MoHf3V3YS14 in #176 / ML-hybrid DFT (HSE06) / estimated band gap in the presence of spin-orbit coupling 1.1 eV